Estimates for ideal, clean interfaces

[estimated r2SCAN+rVV10] P4/mmm MnPd(110) on I4/mmm Ba2ZrO4(001) (remark: this method failed a lab check: work of separation): work of separation = 1 J/m²
[estimated r2SCAN+rVV10] Pm-3m MgAg(100)/Pnma zirconium monogermanide (010): work of separation = 1.9 J/m²
[estimated r2SCAN+rVV10] Cmmm Nb5B6(010)/P21/c tantalum oxynitride (11-1) (remark: this method failed a lab check: work of separation): work of separation = 3.3 J/m²
[estimated r2SCAN+rVV10] P63mc lead iodide (0001)/P42/mnm iron trigallide (111): work of separation = 0.4 J/m²
[estimated r2SCAN+rVV10] R-3m B(01-12) on P-3m1 Ge2As2Te5(0001): work of separation = 2.3 J/m²
[estimated r2SCAN+rVV10] lithium phosphate (110) (lithiophosphate type)–tungsten(110) interface (remark: this method failed a lab check: a work of adhesion's change between two substrates): work of separation = 0.6 J/m²
[estimated r2SCAN+rVV10] Cu3Au(111) on Al2O3(0001) (corundum structure) (remark: this method failed a lab check: a work of adhesion's change between two substrates): work of separation = 1.3 J/m²
[estimated r2SCAN+rVV10] P63/mmc NiSb(10-10) on R-3m KBiS2(11-20) (remark: this method failed a lab check: work of separation): work of separation = 0.4 J/m²
[estimated r2SCAN+rVV10] Fm-3m scandium nitride (100)/P-3m1 magnesium chloride (0001): work of separation = 0.3 J/m²
[estimated r2SCAN+rVV10] R-3m bismuth telluride (0001)/C2/c yttrium niobate (010): work of separation = 0.3 J/m²
[estimated r2SCAN+rVV10] Fm-3m copper(111)/Cmcm Zr3AlN(010): work of separation = 3.7 J/m²
[estimated r2SCAN+rVV10] I4/mmm titanium trialuminide (001)/P6/mmm zirconium diboride (0001): work of separation = 5.4 J/m²
[estimated r2SCAN+rVV10] P63/mcm Sc5Si3(0001)/I4/mmm indium(101): work of separation = 2 J/m²
[estimated r2SCAN+rVV10] Immm Na2PtO2(011) on P42/mnm GeO2(110): work of separation = 0.9 J/m²
[estimated r2SCAN+rVV10] R-3m arsenic(0001)/P63/mmc molybdenum diselenide (0001) (remark: this method failed a lab check: work of separation): work of separation = 0.3 J/m²
[estimated r2SCAN+rVV10] Pm-3m HfRu(100)/Pm-3n V3Sb(100): work of separation = 4.5 J/m²